formula, symmetry, system, theory, "deepest defect energy level (above the VBM or below the CBM, whichever is closer) [eV]"
In4GeS4, Pa-3, sulfur-site phosphorus, "ML-r2SCAN, against HSE06's band edges", 0.84
AgZn3GaS5, P1, gallium-site iron, "ML-r2SCAN, against HSE06's band edges", 1.00
TiSnO4, Cmmm, titanium-site aluminum, "ML-r2SCAN, against HSE06's band edges", 0.61
Ni2HgGeS4, Pmn2_1, interstitial hydrogen atom, "ML-r2SCAN, against HSE06's band edges", 0.474
Sc3IrO6, R-3, interstitial fluorine atom, "ML-r2SCAN, against HSE06's band edges", 0.95
SnS2, P-3m1, sulfur-site germanium, "ML-r2SCAN+rVV10, against HSE06's band edges", 1.06
Cs4Mg3Cd3Te8, I222, Tl on Mg's site, "ML-r2SCAN+rVV10, against HSE06's band edges", 1.26
Li2TaAsO6, R3, Si on As's site, "ML-r2SCAN, against HSE06's band edges", 1.41
ordered ZnSe0.25S0.75, Pmn2_1, sulfur-site germanium, "ML-r2SCAN+rVV10, against HSE06's band edges", 1.56
ordered Mg0.75Zn0.25Te, P-43m, interstitial nickel atom, "ML-r2SCAN, against HSE06's band edges", 0.95
Cd2GeO4, R-3, Lu on Ge's site, "ML-r2SCAN, against HSE06's band edges", 1.33
Be5Cd4Te3S6, Fdd2, sulfur-site antimony, "ML-r2SCAN, against HSE06's band edges", 1.04
B4C, Cm, boron-site beryllium, "ML-r2SCAN, against HSE06's band edges", 0.92
MgZnSn2As4, I-4, tin-site silver, "ML-r2SCAN+rVV10, against HSE06's band edges", 0.399
Cu2SrSiTe4, Pna2_1, interstitial palladium atom, "ML-r2SCAN, against HSE06's band edges", 0.453
gamma-Ca2GeO4, -, interstitial hydrogen atom, "ML-r2SCAN, against HSE06's band edges", 1.55
CaSeO3, P2_1, interstitial nickel atom, "ML-r2SCAN, against HSE06's band edges", 2.34
ZrGeO4, Cmmm, interstitial selenium atom, "ML-r2SCAN, against HSE06's band edges", 1.52
Be5O4S, P3m1, beryllium-site lithium, "ML-r2SCAN+rVV10, against HSE06's band edges", 0.80
Nb2O5, C2/c, interstitial hydrogen atom, "ML-r2SCAN, against HSE06's band edges", 0.417
LiP3O8, C2/c, Li vacancy, "ML-r2SCAN+rVV10, against HSE06's band edges", 1.96
Bi3InTe6, R3m, P on Te's site, "ML-r2SCAN+rVV10, against HSE06's band edges", 0.131
ordered In0.25Ga0.75N, Cm, gallium-site copper, "ML-r2SCAN, against HSE06's band edges", 0.87
Ca3Ti2O7, Cmc2_1, titanium-site aluminum, "ML-r2SCAN, against HSE06's band edges", 1.00